Surrogate-model predictions

Ge (Fd-3m), Cu migration by the vacancy mechanism, diamond-cubic, on Ge's site, paired with a vacancy of Ge, charge +1; ML-r2SCAN; migration barrier 0.82 eV
monoclinic ZrO<sub>2</sub>, Be–vacancy complex (Be<sub>i</sub>–V<sub>O</sub>); ML-estimated HSE06; pairing energy (positive if bound) for V<sub>O</sub><sup>-1</sup> + Be<sub>i</sub><sup>-1</sup> -> (V<sub>O</sub>-Be<sub>i</sub>)<sup>-2</sup> 1.2 eV
zincblende ZnSe (F-43m), O–Cl complex (OSe–ClSe); estimated HSE06; pairing energy (positive if bound) for Cl<sub>Se</sub><sup>+1</sup> + O<sub>Se</sub><sup>0</sup> -> (Cl<sub>Se</sub>-O<sub>Se</sub>)<sup>+1</sup> 0.15 eV
rhombohedral perovskite LaAlO<sub>3</sub>, Be–B complex (BeAl–BAl); surrogate HSE06 (remark: shallow levels aren't counted); trap level E<sub>t</sub> − E<sub>v</sub> (0/-1) 0.91 eV
molybdenite (MoS<sub>2</sub>) (P6<sub>3</sub>/mmc), Re–Ca complex (ReMo–CaMo); estimated HSE06; pairing energy (positive if bound) for neutral defects 1.51 eV
alpha-quartz SiO2 (P3221), Lu on Si's site next to Sb on Si's site; ML-HSE06; pairing energy (positive if bound) for Lu<sub>Si</sub><sup>-1</sup> + Sb<sub>Si</sub><sup>0</sup> -> (Lu<sub>Si</sub>-Sb<sub>Si</sub>)<sup>-1</sup> 0.28 eV
monoclinic Ga<sub>2</sub>O<sub>3</sub>, Cl–Sn complex (Cl<sub>i</sub>–Sn<sub>Ga</sub>); ML-HSE06; pairing energy (positive if bound) for Fermi level at the host's own trapped hole's level -0.5 eV
β-Si3N4 (P63/m), As on Si's site next to Si on N's site; ML-estimated HSE06; pairing energy (positive if bound) for As<sub>Si</sub><sup>0</sup> + Si<sub>N</sub><sup>-1</sup> -> (As<sub>Si</sub>-Si<sub>N</sub>)<sup>-1</sup> 3.97 eV